Estimated by a model fitted to DFT

With estimated HSE06, we obtain for the V_Si defect directly beside Ca substituting for Si in α-quartz SiO2 a binding energy (positive if they attract) (between neutral defects) of 4.19 eV.

Calculations on an extra, interstitial Cu atom next to an extra, interstitial Li atom in monoclinic HfO2 with ML-HSE06 yield a binding energy at E_F = the host's own trapped hole's level of -0.4 eV.

With ML-HSE06, we obtain for Cl substituting for O with S occupying one O site as its nearest neighbour in monoclinic ZrO2 (remark: shallow levels aren't counted) an energy of the +1/0 transition below the conduction band bottom of 0.39 eV.

With ML-HSE06, we obtain for one C atom in place of a host Si atom adjacent to Fe at an interstitial site in 4H-SiC (remark: shallow levels aren't counted) a ε(+2/+1) above the valence band maximum of 0.94 eV.

With ML-estimated HSE06, we obtain for a complex of an Al_Ge substitution and a nickel atom at an interstitial site in rutile GeO2 (P42/mnm) a pair binding energy (Al_Ge(-1) + Ni_i(+1) → Al_Ge–Ni_i(0)) of 0.61 eV.

With ML-estimated r2SCAN, we obtain for Ge_i^+2 in Al2O3 (C2/m) (θ-phase) a rate-limiting migration barrier of 0.84 eV.

With estimated HSE06, we obtain for Mn migration by the vacancy mechanism in C (Fd-3m) (diamond-cubic, on C's site, paired with a vacancy of C, charge +2) an activation energy for migration of 7.3 eV.

Calculations on Ta hopping via vacancies in TiN (Fm-3m) (rock-salt, on N's site, paired with a vacancy of N) with ML-estimated r2SCAN yield a kinetic barrier to long-range diffusion of 3.82 eV.

With estimated HSE06 hybrid DFT, we obtain for a pair made of Fe replacing Ga and a vanadium interstitial defect in wurtzite gallium(III) nitride (#186) a binding energy (positive if they attract) (Fe_Ga(0) + vanadium_i(+2) → Fe_Ga–vanadium_i(+2)) of 1.04 eV.

With ML-estimated HSE06, we obtain for the Cu_i-Na_i complex in c-Si (remark: shallow levels aren't counted) a transition level above valence band (+2/+1) of 0.63 eV.

Calculations on a nearest-neighbor pair of a Si_B substitution and Ga replacing an As atom in cubic BAs (F-43m) with ML-predicted HSE06 yield a binding energy (positive if they attract) (Ga_As(-1) + Si_B(+1) → Ga_As–Si_B(0)) of 0.78 eV.

With surrogate HSE06, we obtain for mobile interstitial Se, q = +2 in ZnO (P63mc) (wurtzite) a migration energy of 0.92 eV.

Calculations on Y on the Al sublattice as a nearest neighbour of O at an interstitial site in wurtzite AlN (P63mc) with ML-predicted HSE06 yield a binding energy evaluated at mid-gap of 0.57 eV.

Calculations on the Sn_Si-V_Si pair in TiSi2 (Fddd) (C54) with surrogate r2SCAN yield a migration barrier of 1.1 eV.

Calculations on Si substituting for In and the S_O substitutional defect on neighbouring sites in bixbyite In2O3 (Ia-3) with ML-predicted HSE06 yield a reaction energy gain for S_O(0) + Si_In(+1) → S_O–Si_In(+1) of 0.58 eV.

Calculations on the In_B-La_B pair in bulk hexagonal BN with ML-estimated HSE06 (remark: shallow levels aren't counted) yield a ε(0/-1) − E_V of 4.77 eV.